Estimates for ideal, clean interfaces

cubic cesium lead chloride (110)/orthorhombic BaSiN₂(010) interface
functional: surrogate r²SCAN+rVV10
work of separation: 0.4 J/m²

tetragonal tantalum arsenide (103)/orthorhombic dinickel germanide (100) interface
functional: surrogate r²SCAN+rVV10
work of separation: 2.2 J/m²

scandium(0001) in contact with YB-terminated yttrium diboride (112̄1)
functional: surrogate r²SCAN+rVV10
remark: this method has passed no lab check, and failed one on pairs that react
work of separation: 3.2 J/m²

Ir(111) on PbO(001) (litharge structure)
functional: surrogate r²SCAN+rVV10
remark: this method failed a lab check: a work of adhesion's change between two substrates
work of separation: 1.2 J/m²

α-W(111)/cubic silicon(100) interface
functional: surrogate r²SCAN+rVV10
remark: this method failed a lab check: work of separation
work of separation: 4.3 J/m²

wurtzite-derived Mg₂PN₃(100)/rhombohedral cadmium cyanamide (011̄2) interface
functional: surrogate r²SCAN+rVV10
work of separation: 1.2 J/m²

tetragonal molybdenum dioxide (100)/fcc copper(110) interface
functional: surrogate r²SCAN+rVV10
work of separation: 1.2 J/m²

tetragonal Nb₃Si₂(110)/cubic strontium telluride (100) interface
functional: surrogate r²SCAN+rVV10
remark: this method failed a lab check: work of separation
work of separation: 1.1 J/m²